At the ML-r2SCAN level, monoclinic SrMn<sub>11</sub>Al in #12 shows a Drude plasma energy (maximum over directions) of 2.19 eV.
At the ML-r2SCAN level, triclinic Ti<sub>4</sub>P<sub>5</sub>S in #1 shows a Drude plasma energy (maximum over directions) of 3.26 eV.
According to ML-r2SCAN, hexagonal Ta<sub>5</sub>NiSb<sub>3</sub> in #193 has a Drude plasma energy (maximum over directions) of 3.39 eV.
According to ML-r2SCAN, hexagonal Al<sub>3</sub>InCu<sub>18</sub>Pd<sub>2</sub> in #186 has a Drude plasma energy (maximum over directions) of 5.64 eV.
According to ML-r2SCAN, Y10HfMg3Zn4Rh24 in P4mm has a Drude plasma energy (maximum over directions) of 4.39 eV.
At the ML-r2SCAN level, PtAl6 in C2/c shows a Drude plasma energy (maximum over directions) of 6.16 eV.
At the ML-r2SCAN level, orthorhombic Ru<sub>12</sub>Zn<sub>3</sub>La in #59 shows a Drude plasma energy (maximum over directions) of 4.03 eV.
At the ML-r2SCAN level, rhombohedral Ti<sub>2</sub>Ni<sub>2</sub>SiMg in #160 shows a Drude plasma energy (maximum over directions) of 2.39 eV.
At the ML-r2SCAN level, tetragonal BaYSr in #129 shows a Drude plasma energy (maximum over directions) of 1.95 eV.
According to ML-r2SCAN, orthorhombic Tm<sub>6</sub>RuZn<sub>5</sub> in #65 has a Drude plasma energy (maximum over directions) of 3.76 eV.
At the ML-r2SCAN level, rhombohedral Sr<sub>2</sub>LaO<sub>3</sub> in #166 shows a Drude plasma energy (maximum over directions) of 3.83 eV.
According to ML-r2SCAN, orthorhombic Mo<sub>5</sub>ZrRh<sub>6</sub> in #71 has a Drude plasma energy (maximum over directions) of 6.44 eV.
At the ML-r2SCAN+rVV10 level, rhombohedral Ga<sub>2</sub>V<sub>3</sub>O<sub>8</sub> in #166 shows a Drude plasma energy (maximum over directions) of 0.67 eV.
At the ML-r2SCAN level, orthorhombic YSc<sub>5</sub>Ag<sub>6</sub> in #65 shows a Drude plasma energy (maximum over directions) of 4.68 eV.
According to ML-r2SCAN, orthorhombic La<sub>6</sub>Si<sub>5</sub> in #72 has a Drude plasma energy (maximum over directions) of 1.22 eV.
According to ML-r2SCAN, YIrCuGa5 in Imm2 has a Drude plasma energy (maximum over directions) of 5.18 eV.
According to ML-r2SCAN, tetragonal Y<sub>3</sub>Ga<sub>4</sub> in #139 has a Drude plasma energy (maximum over directions) of 4.06 eV.
At the ML-r2SCAN level, YRh6Ga5 in Cmmm shows a Drude plasma energy (maximum over directions) of 4.15 eV.
According to ML-r2SCAN, rhombohedral Ga<sub>8</sub>N<sub>5</sub> in #166 has a Drude plasma energy (maximum over directions) of 3.66 eV.
At the ML-r2SCAN level, trigonal Sr<sub>3</sub>Nb<sub>2</sub>In<sub>6</sub>SnPt<sub>7</sub> in #157 shows a Drude plasma energy (maximum over directions) of 3.11 eV.
At the ML-r2SCAN level, orthorhombic RhPdFGa in #47 shows a Drude plasma energy (maximum over directions) of 4.67 eV.
According to ML-r2SCAN, Mo2SeP in Imm2 has a Drude plasma energy (maximum over directions) of 4.48 eV.
According to ML-r2SCAN, orthorhombic Fe<sub>6</sub>LiGa<sub>5</sub> in #65 has a Drude plasma energy (maximum over directions) of 3.54 eV.
At the ML-r2SCAN level, Ba2Pt6SiTa in R-3m shows a Drude plasma energy (maximum over directions) of 3.56 eV.